In place of calculations or measurements, all entries below give a machine-learned model's estimate of what the named method would yield. Some random noise has been added.

Within ML-predicted r2SCAN+rVV10, the impurity-modified work of separation for polar orthorhombic hafnia-type HfO2(210) coated with Pd(111), with 4.4 atoms/nm² of F at the boundary (remark: this method failed a lab check: a work of adhesion's change between two substrates) comes to 1.46 J/m2.
Modelling a monovacancy with three C substituted in its first shell in silicon with interstitial B attached with ML-predicted HSE06, one finds that the sequential binding energy (energy with which the preformed neutral cluster holds one further neutral interstitial) is about 4.2 eV.
For interstitial Zr at the junction of alpha-FeSi2 and Si(001) (remark: an idealized interface), the segregation energy (negative when the best interface site is more stable than a site inside the semiconductor) at the ML-predicted r2SCAN level of theory is about -2.5 eV.
ML-predicted HSE06 predicts the defect-pair binding energy for Bi on the In sublattice and one Pt atom in an interstitial position on neighbouring sites in In2O3 (Ia-3) (remark: all defects neutral) to be about 1.18 eV.
Within ML-predicted HSE06, the binding energy (energy released when two neutral defects form a neutral pair) for Cu on the B sublattice and the H_N substitutional defect side by side in bulk hexagonal BN comes to about 5.4 eV.
With ML-predicted r2SCAN, the segregation energy (energy change on moving the dopant from inside the semiconductor to its most stable interface site) for one Cr atom in an interstitial position at the interface between TaGe2 and Si(110) (remark: an idealized interface) is about -1.9 eV.
For the Pt interstitial held at the vacancy-dopant cluster GaV in Si, ML-predicted HSE06 gives the interstitial detachment energy (cost of moving the added interstitial far from the cluster, all species neutral) as about 4.50 eV.
The energy of segregation (dopant at the optimal interface site minus dopant in the semiconductor) obtained with ML-predicted r2SCAN for Al on the Ge sublattice placed at the Pt3Sn (relaxed from COD 1523555)-on-Ge(001) interface (remark: an idealized interface) is -1.0 eV.
Method: ML-predicted HSE06; property: interstitial binding energy (relative to the existing neutral cluster and a distant neutral interstitial, positive if bound); structure: the Ag interstitial added to a single As2V defect in germanium; value: 3.2 eV.
This section concerns the Au_i defect and a single Co interstitial side by side in InGaAs2 (P-4m2) (remark: all defects neutral), whose defect-pair binding energy in ML-predicted HSE06 is 1.10 eV.
What does ML-predicted HSE06 give for the binding energy of the added interstitial of the Mo interstitial bound to the Mg3V complex in Ge (Fd-3m) (remark: all defects neutral)? 2.53 eV.
